Estimates, from a fitted model

Columns: ML-estimated coefficient of thermal conductivity [W/(cm K)]; ML-estimated volume per atom [Å^3]; ML-estimated incompressibility [gigapascals]; ML-estimated Debye temperature [K]; ML-estimated formation enthalpy [eV/atom]
Sc2Se3 | 0.0288, 23.9, 56, 297, -1.91
CaY$_{2}$O$_{4}$ (calcium yttrium oxide) (Pnma, No. 62) | 0.0301, 13.87, 120, 494, -3.74
Tm$_{1.84}$Eu$_{0.16}$Ge$_{2}$O$_{7}$ (P4$_{1}$2$_{1}$2, No. 92) | 0.0331, 12.95, 150, 437, -2.95
RbGd2Ag3HgTe6 | 0.00437, 30.3, 32, 150, -0.83
Cs3Bi2F6Cl3 | 0.00427, 25.2, 20, 162, -2.33
As$_{11}$Ca$_{9}$CdIn$_{3}$Si | 0.0120, 24.7, 51, 268, -0.95
NdCu3Se4 (neodymium copper selenide) | 0.075, 20.6, 67, 220, -0.80
BaSrGeS$_{4}$ | 0.0103, 26.3, 35, 233, -1.68